Rough figures, taken from calculations and perturbed at random

HfZrO4, interstitial Ta atoms in the +5 charge state, ordered ferroelectric | approximate r2SCAN (remark: The r2SCAN search in the smaller supercell gave a path whose top lies 0.3 eV above this path's highest saddle in that same cell; r2SCAN's barrier changed by -0.65 eV from the smaller supercell to the larger, so it may not be converged in the cell's size) | kinetic barrier to long-range diffusion (along [1 0 -1]): 2.62 eV
monoclinic HfO2, S at a site normally held by O with W occupying one Hf site as its nearest neighbour | approximate HSE06 (remark: a level of S_O–W_Hf may be missing) | +4/+2 ionization level above the VBM: 1.02 eV
wurtzite ZnO, mobile interstitial Pt carrying total charge +1, unpaired electrons: 1 | approximate r2SCAN | rate-limiting migration barrier (within the (0 0 1) plane): 0.99 eV
monoclinic ZrO2, one H atom in an interstitial position with interstitial F as its nearest neighbour | approximate HSE06 (remark: F_i–H_i can rearrange into a lower defect; F_i can rearrange into a lower defect) | binding energy (positive if they attract) (F_i(-1) + H_i(-1) → F_i–H_i(-2)): -0.05 eV
α-Al2O3, Ga at a site normally held by Al and the O monovacancy on neighbouring sites | approximate HSE06 | binding energy of the pair in charge state 0: 1.5 eV
low quartz (SiO2), As at a Si site | approximate HSE06 | +1/-1 level, VBM-referenced: 3.88 eV